{"compound": "Si(001) with a NiSb2 overlayer, with segregated B", "method": "ML-r2SCAN with HSE06 band edges", "remark": "this method failed a lab check", "electron barrier [eV]": 0.7}
{"compound": "hexagonal Ca3FeAl3Sn2", "space_group": "P-62m", "method": "ML-r2SCAN meta-GGA", "formation energy [eV per atom]": -0.4}
{"compound": "In0.75Ga0.25As0.25P0.75/GaAs0.3125P0.6875 heterostructure, coherently strained to (110)-oriented InP", "method": "ML-HSE06 with spin–orbit coupling", "remark": "this method failed a lab check", "electron barrier from the first layer into the second [eV]": 0.0}
{"compound": "Fe2Co3Te", "space_group": "P63/m", "method": "ML-DFT-LDA", "bulk modulus [GPa]": 127}
{"compound": "a-(SiO2)0.471(MgO)0.46(Ta2O5)0.07", "method": "ML-r2SCAN meta-GGA", "remark": "a learned potential made the glass", "formation energy [eV/atom]": -2.9}
{"compound": "a-(SiO2)0.593(Al2O3)0.148(Y2O3)0.086(TiO2)0.173", "method": "ML-r2SCAN with HSE06's shift", "remark": "a learned potential made the glass; this method failed a lab check", "estimated Tauc gap [eV]": 4.6}
{"compound": "triclinic C8H10ClNO3", "space_group": "P-1", "system": "(012)-oriented surface", "method": "ML-r2SCAN meta-GGA", "adsorption energy of NH3 by r2SCAN [eV]": -0.8}
{"compound": "monoclinic La6Ge2Te3Se", "space_group": "C2/m", "system": "(001)-oriented surface", "method": "ML-r2SCAN+rVV10", "work function [eV]": 3.5}
{"compound": "rhombohedral Cu4AuP10", "space_group": "R3m", "method": "ML-r2SCAN meta-GGA", "shear modulus [GPa]": 48}
{"compound": "Ba2TeS", "space_group": "Pmmn", "system": "temperature: 300", "method": "ML-r2SCAN+rVV10", "mean lattice thermal conductivity with one isotope of each element at 300 K by the Boltzmann equation in r2SCAN [W/(m K)]": 4}
{"compound": "cubic Fe3Rh7", "space_group": "Fd-3m", "method": "ML-r2SCAN meta-GGA", "estimated band gap [eV]": 0.0}
{"compound": "In0.375Al0.5Ga0.125Sb/AlAs0.3125Sb0.6875 heterostructure, coherently strained to (001)-oriented In0.875Al0.125As", "method": "ML-HSE06 with spin–orbit coupling", "remark": "this method failed a lab check", "electron barrier from the first layer into the second [eV]": -0.1}
{"compound": "CsNaCdH4", "space_group": "Cmcm", "method": "ML-r2SCAN meta-GGA", "hole mass [m_e]": 1.2}
{"compound": "Zr3Si2 on AlSb(001)", "method": "ML-r2SCAN meta-GGA", "interface energy [J/m²]": 0.7}
{"compound": "Ni3Os on amorphous ZrO2 with 2 O/nm² between them", "method": "ML-r2SCAN meta-GGA", "remark": "a learned potential made the glass; this method failed a lab check", "effective work function [eV]": 4.6}
{"compound": "amorphous Si12As27S61", "method": "ML-HSE06 hybrid DFT", "remark": "a learned potential made the glass", "estimated gap without tail states [eV]": 3.0}
{"compound": "rhombohedral LaBi(BO3)2", "space_group": "R-3", "system": "(10-17)-oriented surface", "method": "ML-r2SCAN meta-GGA", "ionization potential [eV]": 5.8}
{"compound": "Cd(0001)/rutile-type GeO2(110)", "method": "ML-r2SCAN+rVV10", "remark": "this method failed a lab check", "work of separation [J/m²]": 0.9}
{"compound": "a-Hf0.4Y0.32La0.28O0.868N0.555", "method": "ML-r2SCAN meta-GGA", "remark": "a learned potential made the glass", "static dielectric constant": 23}
{"compound": "triclinic Y2BiGaO7", "space_group": "P-1", "system": "Ga and Bi on each other's sites, charge: 0", "method": "ML-r2SCAN meta-GGA", "energy to exchange two nearby atoms [eV]": 0.9}
{"compound": "GaAs/In0.0625Al0.9375As on AlAs0.9375P0.0625(001)", "method": "ML-HSE06 with spin–orbit coupling", "remark": "this method failed a lab check", "electron barrier from the first layer into the second [eV]": 0.1}
{"compound": "monoclinic Dy2YMn3Co3B6", "space_group": "P2_1/m", "system": "(100)-oriented surface", "method": "an ML model of the study of adsorption in HSE06 (starting from r2SCAN's structures)", "adsorption energy of O by HSE06 [eV]": -2.4}
{"compound": "tetragonal SrLa2Al2O7", "space_group": "I4/mmm", "system": "H interstitial defect, in the growth regime where the defect forms most readily", "method": "ML-r2SCAN with HSE06 band edges", "remark": "further charges may be stable", "formation energy with Fermi level in mid gap [eV]": 1.0}
{"compound": "rhombohedral NiRh3Ge4", "space_group": "R3", "method": "ML-r2SCAN meta-GGA", "shear modulus [GPa]": 62}